Surrogate-model predictions for possibly hypothetical materials (not simulated directly).

According to ML-DFT-r2SCAN, BiPbN4 in Cmmm has a volume-normalized absorption cross section of a small nanosphere in water (700–1350 nm) of 12.8 μm²/μm³.
At the ML-DFT-r2SCAN level, RuY2Ge in No. 38 shows a volume-normalized absorption cross section of a small nanosphere in water (700–1350 nm) of 4.36 μm²/μm³.
According to ML-DFT-r2SCAN, Zn4Pd5Sc in No. 123 has a volume-normalized absorption cross section of a small nanosphere in water (700–1350 nm) of 4.80 μm²/μm³.
According to ML-DFT-r2SCAN, Cu2Ca8Te3 in No. 143 has a volume-normalized absorption cross section of a small nanosphere in water (700–1350 nm) of 10.7 μm²/μm³.
According to ML-DFT-r2SCAN, Mg3Sc2Co6GeIr2 in No. 123 has a volume-normalized absorption cross section of a small nanosphere in water (700–1350 nm) of 4.56 μm²/μm³.
At the ML-DFT-r2SCAN level, Ga2AuPdBa in No. 123 shows a volume-normalized absorption cross section of a small nanosphere in water (700–1350 nm) of 5.07 μm²/μm³.
According to ML-DFT-r2SCAN, Fe2CoS4 in No. 227 has a volume-normalized absorption cross section of a small nanosphere in water (700–1350 nm) of 5.33 μm²/μm³.
At the ML-DFT-r2SCAN level, GaCrMoC in No. 186 shows a volume-normalized absorption cross section of a small nanosphere in water (700–1350 nm) of 4.37 μm²/μm³.
At the ML-DFT-r2SCAN level, Ca2LaScSi6 in P4mm shows a volume-normalized absorption cross section of a small nanosphere in water (700–1350 nm) of 5.51 μm²/μm³.
According to ML-DFT-r2SCAN, AuPtSb4 in No. 14 has a volume-normalized absorption cross section of a small nanosphere in water (700–1350 nm) of 3.39 μm²/μm³.
According to ML-DFT-r2SCAN, Bi2AsO6 in No. 136 has a volume-normalized absorption cross section of a small nanosphere in water (700–1350 nm) of 14.2 μm²/μm³.
At the ML-DFT-r2SCAN level, V3ScC in No. 12 shows a volume-normalized absorption cross section of a small nanosphere in water (700–1350 nm) of 4.52 μm²/μm³.
At the ML-DFT-r2SCAN level, Hf4RhZn3 in P-1 shows a volume-normalized absorption cross section of a small nanosphere in water (700–1350 nm) of 4.68 μm²/μm³.
At the ML-DFT-r2SCAN level, MnSr2Ca in No. 63 shows a volume-normalized absorption cross section of a small nanosphere in water (700–1350 nm) of 7.77 μm²/μm³.
At the ML-DFT-r2SCAN level, La8Al12Ga4Ag9Sb4Au3 in P4/mmm shows a volume-normalized absorption cross section of a small nanosphere in water (700–1350 nm) of 5.39 μm²/μm³.
At the ML-DFT-r2SCAN level, MgSc2Ga2NiPdAu in F-43m shows a volume-normalized absorption cross section of a small nanosphere in water (700–1350 nm) of 6.80 μm²/μm³.
According to ML-DFT-r2SCAN, Rh2Pt6InMg3 in No. 26 has a volume-normalized absorption cross section of a small nanosphere in water (700–1350 nm) of 3.87 μm²/μm³.
According to ML-DFT-r2SCAN, Al7Zn4Cu in No. 164 has a volume-normalized absorption cross section of a small nanosphere in water (700–1350 nm) of 1.19 μm²/μm³.
According to ML-DFT-r2SCAN, TaPd3 in I4/mmm has a volume-normalized absorption cross section of a small nanosphere in water (700–1350 nm) of 3.28 μm²/μm³.
At the ML-DFT-r2SCAN level, Ga4Au3AgCa2 in No. 12 shows a volume-normalized absorption cross section of a small nanosphere in water (700–1350 nm) of 3.87 μm²/μm³.
According to ML-DFT-r2SCAN, Sc3Si4P2 in P4/nmm has a volume-normalized absorption cross section of a small nanosphere in water (700–1350 nm) of 5.67 μm²/μm³.
According to ML-DFT-r2SCAN, Zr2Rh3Cu in P-3m1 has a volume-normalized absorption cross section of a small nanosphere in water (700–1350 nm) of 4.79 μm²/μm³.
At the ML-DFT-r2SCAN level, Rh12TiHf3 in No. 225 shows a volume-normalized absorption cross section of a small nanosphere in water (700–1350 nm) of 3.29 μm²/μm³.
According to ML-DFT-r2SCAN, MnV2 in No. 63 has a volume-normalized absorption cross section of a small nanosphere in water (700–1350 nm) of 3.70 μm²/μm³.
According to ML-DFT-r2SCAN, IrPdNiSn in Amm2 has a volume-normalized absorption cross section of a small nanosphere in water (700–1350 nm) of 4.41 μm²/μm³.
According to ML-DFT-r2SCAN, In3Pt5Ba in No. 63 has a volume-normalized absorption cross section of a small nanosphere in water (700–1350 nm) of 5.28 μm²/μm³.
According to ML-DFT-r2SCAN, MgNiRhAl in F-43m has a volume-normalized absorption cross section of a small nanosphere in water (700–1350 nm) of 6.41 μm²/μm³.
According to ML-r²SCAN+rVV10, Sr2ZnTe in Cmcm has a volume-normalized absorption cross section of a small nanosphere in water (700–1350 nm) of 13.1 μm²/μm³.
At the ML-DFT-r2SCAN level, TiFeCoW in No. 6 shows a volume-normalized absorption cross section of a small nanosphere in water (700–1350 nm) of 3.57 μm²/μm³.
According to ML-DFT-r2SCAN, CuAlPd14 in No. 123 has a volume-normalized absorption cross section of a small nanosphere in water (700–1350 nm) of 3.22 μm²/μm³.
According to ML-DFT-r2SCAN, RuNdGe in No. 129 has a volume-normalized absorption cross section of a small nanosphere in water (700–1350 nm) of 6.14 μm²/μm³.
At the ML-r²SCAN+rVV10 level, Nb2SnTe4 in No. 14 shows a volume-normalized absorption cross section of a small nanosphere in water (700–1350 nm) of 2.62 μm²/μm³.